Learned estimates of DFT results for real and hypothetical materials (not first-principles results).

When titanium silver germanide (Ti2AgGe) (P4/mmm, no. 123) is calculated with ML-DFT-r2SCAN, the minimum plasma energy ħω_p is 2.26 eV. We ran ML-DFT-r2SCAN on silver bismuth arsenide (AgBiAs) (P3m1, no. 156) and found that its minimum plasma energy ħω_p is 6.69 eV. We ran ML-DFT-r2SCAN on intermetallic Sc10V3Ga9Rh3 (P3m1, no. 156) and found that its minimum plasma energy ħω_p is 1.07 eV. We ran ML-DFT-r2SCAN on Nb5SiIr5Os (Pmmm, no. 47) and found that its minimum plasma energy ħω_p is 3.42 eV. When intermetallic Y2MnNi3 (P-3m1, no. 164) is calculated with ML-DFT-r2SCAN, the minimum plasma energy ħω_p is 2.39 eV. We ran ML-DFT-r2SCAN on YZn10Al2 (Fmmm) and found that its minimum plasma energy ħω_p is 4.67 eV. We ran ML-DFT-r2SCAN on ScTi3C2P2 (P3m1, no. 156) and found that its minimum plasma energy ħω_p is 2.17 eV. When Ti4MnAl6Ga3 (Immm) is calculated with ML-DFT-r2SCAN, the minimum plasma energy ħω_p is 2.02 eV. We ran ML-DFT-r2SCAN on intermetallic Li2LaY2Ga (P4/mmm, no. 123) and found that its minimum plasma energy ħω_p is 1.73 eV. We ran ML-DFT-r2SCAN on silver iridium oxide (Ag2Ir3O8) (C2/m, no. 12) and found that its minimum plasma energy ħω_p is 0.71 eV. We ran ML-DFT-r2SCAN on Ca6Mg3Ag (P21/m) and found that its minimum plasma energy ħω_p is 2.58 eV. We ran ML-DFT-r2SCAN on Sc6Cu2Ag12Pd3Rh9 (P-3m1) and found that its minimum plasma energy ħω_p is 3.17 eV. When P3NbGe2C2 (P3m1, no. 156) is calculated with ML-DFT-r2SCAN, the minimum plasma energy ħω_p is 1.16 eV. We ran ML-DFT-r2SCAN on yttrium cobalt platinum silicide (YCoPt2Si2) (P-3m1, no. 164) and found that its minimum plasma energy ħω_p is 2.19 eV. When SrCdSn (P63mc) is calculated with ML-DFT-r2SCAN, the minimum plasma energy ħω_p is 0.79 eV. We ran ML-r2SCAN+rVV10 on bismuth gallium telluride (BiGa2Te3) (R-3m, no. 166) and found that its minimum plasma energy ħω_p is 3.40 eV. We ran ML-DFT-r2SCAN on vanadium tungsten manganese carbide (VW2Mn5C2) (P4/mbm, no. 127) and found that its minimum plasma energy ħω_p is 1.76 eV. When Al2Ag4Ir8RuPt5 (P2/m) is calculated with ML-DFT-r2SCAN, the minimum plasma energy ħω_p is 2.64 eV. We ran ML-DFT-r2SCAN on calcium palladium antimonide (CaPd5Sb2) (Immm, no. 71) and found that its minimum plasma energy ħω_p is 3.29 eV. We ran ML-DFT-r2SCAN on intermetallic PuNiRh (P-62m, no. 189) and found that its minimum plasma energy ħω_p is 1.70 eV. When manganese nickel germanide (Mn2Ni3Ge) (P-3m1, no. 164) is calculated with ML-DFT-r2SCAN, the minimum plasma energy ħω_p is 4.25 eV. When intermetallic Ba2Li6Zn3Rh5 (Cmmm, no. 65) is calculated with ML-DFT-r2SCAN, the minimum plasma energy ħω_p is 1.85 eV. When ruthenium aluminum silicide (Ru3AlSi2) (Cmmm, no. 65) is calculated with ML-DFT-r2SCAN, the minimum plasma energy ħω_p is 5.53 eV. We ran ML-DFT-r2SCAN on intermetallic Mg5Ni (C2/m, no. 12) and found that its minimum plasma energy ħω_p is 5.11 eV. We ran ML-DFT-r2SCAN on Ag2Cu6In7TiY2Sr4 (Cmcm, no. 63) and found that its minimum plasma energy ħω_p is 1.75 eV. When intermetallic NbW2Cr (Immm, no. 71) is calculated with ML-DFT-r2SCAN, the minimum plasma energy ħω_p is 5.87 eV. We ran ML-DFT-r2SCAN on Ca2Ru2Sn (Immm) and found that its minimum plasma energy ħω_p is 2.02 eV. When intermetallic MgIn2Bi2 (Cm, no. 8) is calculated with ML-r2SCAN+rVV10, the minimum plasma energy ħω_p is 2.33 eV. When platinum zinc silicide (Pt7ZnSi2) (I4/mmm, no. 139) is calculated with ML-DFT-r2SCAN, the minimum plasma energy ħω_p is 3.74 eV. When strontium chromium tin arsenide (SrCrSnAs2) (I4mm, no. 107) is calculated with ML-DFT-r2SCAN, the minimum plasma energy ħω_p is 1.76 eV. When intermetallic SrCa2Y5Ag (P4/mmm, no. 123) is calculated with ML-DFT-r2SCAN, the minimum plasma energy ħω_p is 1.05 eV. We ran ML-DFT-r2SCAN on YTiCrIr2 (I-4m2) and found that its minimum plasma energy ħω_p is 2.74 eV.